## hexagonal lead metastannate [#186], neutral tin vacancy, in the tin-rich limit
ML-r2SCAN results
formation energy: 8.7 eV

## amorphous La56Nb34Ti10 oxide
ML-r2SCAN results
remark: a learned potential made the glass
static dielectric constant: 23

## graphite contact to single-layer BiOBr
ML-r2SCAN+rVV10 results
unrelaxed work of separation: 0.3 J/m²

## triclinic HfPo$_{3}$O$_{8}$ [#2], vacancy-mediated oxygen self-diffusion, ion charge: -2, path: the easiest
ML-HSE06 on a learned potential's paths results
migration barrier: 0.6 eV

## glassy Sb$_{0.46}$Se$_{0.25}$S$_{0.29}$
ML-r2SCAN with HSE06's shift results
remark: a learned potential made the glass; this method failed a lab check
predicted Tauc gap: 1.3 eV

## β-Ga$_{1.75}$In$_{0.25}$O$_{3}$/β-AlGaO$_{3}$ heterostructure, pseudomorphic on β-In$_{0.5}$Ga$_{1.5}$O$_{3}$(001)
an ML model of a dielectric-dependent hybrid with spin–orbit coupling results
remark: this method failed a lab check
electron barrier from the first layer into the second: 0.9 eV

## cubic SnF$_{3}$(110)/hexagonal MoSe$_{2}$(0001) junction
ML-r2SCAN+rVV10 results
remark: this method failed a lab check
work of separation: 0.1 J/m²

## β-Ga$_{0.5}$Al$_{1.5}$O$_{3}$/β-Ga$_{1.25}$Al$_{0.75}$O$_{3}$ heterostructure, pseudomorphic on β-Al$_{1.5}$In$_{0.5}$O$_{3}$(010)
an ML model of a dielectric-dependent hybrid with spin–orbit coupling results
remark: this method failed a lab check
hole barrier from the first layer into the second: -0.2 eV